Machine-learning estimates, not calculations

Au(110)/PtP2(110) | ML-estimated r2SCAN+rVV10 (remark: this method failed a lab check: work of separation) | work of separation 2.57 J/m²
Pnnm FeAs2(010) on R-3m SrCN2(01-12) | ML-estimated r2SCAN+rVV10 | work of separation 0.35 J/m²
I-42d MgSiAs2(001) on Fm-3m LuN(100) | ML-estimated r2SCAN+rVV10 | work of separation 0.55 J/m²
HfTe3(001)/NaMgAs(001) | ML-estimated r2SCAN+rVV10 (remark: this method failed a lab check: work of separation) | work of separation 0.43 J/m²
NiSb2(010)/MnTiO3(01-12) | ML-estimated r2SCAN+rVV10 (remark: this method failed a lab check: work of separation) | work of separation 0.66 J/m²
CuPd(110)–TaN-terminated TaN(0001) (ε-TaN structure) interface | ML-estimated r2SCAN+rVV10 (remark: this method has passed no lab check, and failed one on pairs that react) | work of separation 2.33 J/m²
AuSn(10-11)/TiAlN2(001) [rock salt (100)] | ML-estimated r2SCAN+rVV10 | work of separation 1.64 J/m²
NbGa3(112)/ZrC(100) | ML-estimated r2SCAN+rVV10 | work of separation 2.21 J/m²